Values estimated by a neural network for materials that may not exist (not simulated directly):

FrCaCoF<sub>6</sub> [Imma] by ML-r²SCAN+U → hole effective mass m<sub>h</sub>* 11.9 m0
chalcopyrite AgAlTe<sub>2</sub>(110) slab, from the bulk band edges by ML-r²SCAN+rVV10 → VBM depth below vacuum 5.40 eV
KVBr<sub>2</sub>F<sub>4</sub> [C2/m], Se substituting for Br by ML-HSE06 (remark: further charges may be stable) → charge-state transition level (+1/0) referenced to the VBM 0.99 eV
K<sub>2</sub>V<sub>2</sub>WMoO<sub>12</sub> [P1] by ML-r²SCAN+U → estimated band gap E<sub>g</sub> 2.56 eV
Pb<sub>4</sub>ZrTiO<sub>12</sub> [P2<sub>1</sub>/c], migration of the O interstitial, path: the easiest by ML-r²SCAN on a learned potential's paths → diffusion barrier 1.29 eV
tetragonal YSi<sub>2</sub>(001) contact on MgGeN<sub>2</sub>(010) by ML-r²SCAN+rVV10 with HSE06 band edges (remark: this method failed a lab check) → electron injection barrier 1.39 eV
CaRh<sub>2</sub>Mo<sub>9</sub> [I4<sub>1</sub>/amd] by ML-HSEsol → estimated band gap E<sub>g</sub> 0.00 eV
Fe<sub>2</sub>ZnSi [P4/mmm], neutral Si-site vacancy, Si-rich conditions by ML-r²SCAN → formation energy E<sub>f</sub> 1.99 eV
C<sub>2</sub>H<sub>2</sub>N<sub>6</sub> [P2<sub>1</sub>/c] by ML-r²SCAN+rVV10 → elastic shear modulus 9.1 GPa
FeInO4 [Cmcm] by ML-r²SCAN+U (remark: without LO-TO splitting) → ω<sub>max</sub>(Γ) 766 cm-1
In<sub>x</sub>Ga<sub>1−x</sub>As (x = 0.625)/ZnSe<sub>1−x</sub>Te<sub>x</sub> (x = 0.5625) interface on a (001) InP substrate by ML-HSE06 with spin–orbit coupling (remark: this method failed a lab check) → valence band step from ZnSe<sub>0.4375</sub>Te<sub>0.5625</sub> to In<sub>0.625</sub>Ga<sub>0.375</sub>As 0.32 eV
La<sub>8</sub>Au<sub>2</sub>Ga [C2/m] by ML-r²SCAN → unscreened plasma frequency 2.34 eV